Predictions of a model fitted to DFT (not calculations).

Calculations on the (20-21) Mn₃Ti surface [P6₃/mmc] with ML-r2SCAN meta-GGA yield a surface energy of 2.0 J/m2.